{"compound": "1L SnSe in contact with AuAl2(111)", "method": "ML-r²SCAN+rVV10", "unrelaxed work of separation [J/m²]": 1.16}
{"compound": "SrScCuSe3 (strontium scandium copper selenide)", "space_group": "Fdd2", "method": "ML-DFT-r2SCAN", "remark": "without LO-TO splitting", "top optical phonon [cm⁻¹]": 255}
{"compound": "PbSnO3/PbSn0.75Zr0.25O3 heterojunction, pseudomorphic on SrTiO3(001)", "method": "an ML model of a dielectric-dependent hybrid+SOC", "remark": "this method failed a lab check", "electron barrier from the first layer into the second [eV]": 0.25}
{"compound": "cubic TaC(100)/orthorhombic Cu3AsS4(110) contact", "method": "ML-r²SCAN+rVV10 with HSE06 band edges", "remark": "this method failed a lab check", "electron barrier [eV]": 0.38}
{"compound": "Zr2V2NiAlC2", "space_group": "P-6m2", "system": "neutral missing carbon atom (Va_C), C-rich limit", "method": "ML-DFT-r2SCAN", "defect formation energy [eV]": 2.54}
{"compound": "Nb3Pt/Si(100) metal-semiconductor junction", "method": "ML-r²SCAN with HSE06 band edges", "remark": "this method failed a lab check", "electron barrier [eV]": 0.41}
{"compound": "Ca-Mg-Ag compound Ca3Mg7Ag4", "space_group": "C2/m", "system": "(112) facet", "method": "an ML model of the study of adsorption in HSE06 (starting from r²SCAN+rVV10's structures)", "adsorption energy of S by HSE06 [eV]": -2.33}
{"compound": "PaSb2Si", "space_group": "P4/mmm", "method": "ML-DFT-r2SCAN", "bulk modulus [GPa]": 88}
{"compound": "CdMnTe2", "space_group": "I-42d", "system": "(110) surface", "method": "ML-DFT-r2SCAN", "ionization potential [eV]": 5.67}
{"compound": "HfMg11Mn7V5Cr", "space_group": "Cc", "method": "ML-DFT-r2SCAN", "shear modulus [GPa]": 38.9}
{"compound": "Mo2C/GaN(0001) metal-semiconductor junction", "method": "ML-DFT-r2SCAN", "interface energy [J/m²]": 1.16}
{"compound": "Hf-Pd-Re compound HfPdRe", "space_group": "I-42d", "system": "(103) facet", "method": "ML-DFT-r2SCAN", "adsorption energy of F by r2SCAN [eV]": -2.55}